Crystal	Space group	Functional	Effective mass of conduction electrons within the a–b plane [m_e]
TiTlRbF6	P-31c	ML-r2SCAN	25.0
GeAsS3	P-31m	ML-r2SCAN+rVV10	0.34
Mn4TeO5	I4/m	ML-r2SCAN	0.98
CeCrSbO6	P-31c	ML-r2SCAN	31
Ba3SeLuO6	R-3	ML-r2SCAN	3.1
K4OICl	I4mm	ML-r2SCAN+rVV10	0.43
ordered CdTe0.5Se0.5	P3m1	ML-r2SCAN+rVV10	0.102
Tl2Fr2TeSe3O16	R-3	ML-r2SCAN	0.61